All values below are estimates from a machine-learned model of what the named method would give, not calculations or measurements. Some random noise has been added.

Turning to Te at a site normally held by Si where TaC (rock salt) meets Si(001) (remark: an idealized interface), the surrogate r2SCAN segregation energy (best interface site versus semiconductor bulk, negative values favour pile-up) amounts to -1.1 eV.
Checked the surrogate r2SCAN bulk-to-interface transfer energy (dopant energy at the best interface site minus that in the semiconductor) for an interstitial Ta atom in the interfacial region of amorphous Tb2O3/Si(001) (remark: an idealized interface; a learned potential made the glass) and got -5.6 eV.
Surrogate r2SCAN | interstitial Hf at the interface that SiGe(110) forms with Sc3Si5 (remark: an idealized interface) | energy of segregation (dopant at the optimal interface site minus dopant in the semiconductor) | -3.06 eV
As for Al substituting for Si at the interface that SiGe3(001) forms with amorphous Tm0.7Al0.3O0.91N0.39 (remark: an idealized interface; a learned potential made the glass), the segregation energy per dopant atom with surrogate r2SCAN comes out at about -0.06 eV.
For reference, the surrogate r2SCAN segregation energy (minimum dopant energy over interface sites minus its energy within the semiconductor) for an interface between Yb3Ge5 and Ge(001) containing a single Ta interstitial (remark: an idealized interface) is -2.2 eV.
In surrogate r2SCAN, the segregation energy per atom (most stable interface position minus a position inside the semiconductor) associated with the Ti_i defect at an interface site in the LaGe/Si(111) stack (remark: an idealized interface) is -0.9 eV.
The surrogate r2SCAN functional places the bulk-to-interface transfer energy (dopant energy at the best interface site minus that in the semiconductor) for C occupying one Si site located at the Si(110)/V3Ge boundary (remark: an idealized interface) at about -0.76 eV.
Checked the surrogate r2SCAN energy of segregation (dopant at the optimal interface site minus dopant in the semiconductor) for a single vanadium interstitial where PtGe2 (CaCl2 type) meets Si(001) (remark: an idealized interface) and got -1.0 eV.
According to surrogate r2SCAN, the best-site segregation energy (interface minus semiconductor interior) for Mg occupying one Ge site in the interfacial region of LaSi/Ge(001) (remark: an idealized interface) equals about -1.81 eV.
In this work, the segregation energy (energy change on moving the dopant from inside the semiconductor to its most stable interface site) for As occupying one Si site at the junction of HfGe (FeB type) and Si(111) (remark: an idealized interface) at the surrogate r2SCAN level is about -0.76 eV.
In this work, the dopant segregation energy (positive if the dopant prefers the semiconductor interior to every interface site) for C substituting for Si placed at the NiSi2 (fluorite type)-on-SiGe(110) interface (remark: an idealized interface) at the surrogate r2SCAN level is -0.4 eV.
Entry for an interface between Ni2Ge (Co2Si type) and Ge(001) containing the Hf interstitial (remark: an idealized interface): surrogate r2SCAN interface segregation energy (referenced to the dopant inside the semiconductor, negative if the best interface site attracts it) = -3.1 eV.
The entry for interstitial Au at the boundary between Si(001) and a film of amorphous Hf0.5Zr0.5O1.45N0.36 (remark: an idealized interface; a learned potential made the glass) records the surrogate r2SCAN segregation energy per dopant atom as -1.3 eV.
When the Er5Si3/Ge(111) heterointerface hosting interstitial Ag (remark: an idealized interface) is treated with surrogate r2SCAN, the segregation energy is -2.4 eV.
